ML-r2SCAN+rVV10 predicts that Mg6Zr2Cu3Te23 [Pnnm] has a bulk modulus B0 of 41.3 GPa.